# A fitted model's guesses (not calculations)

Calculations on Rb2Ge4O7 (space group P-3m1) with ML-r2SCAN meta-GGA yield a mean electron mass of 0.77 m_e.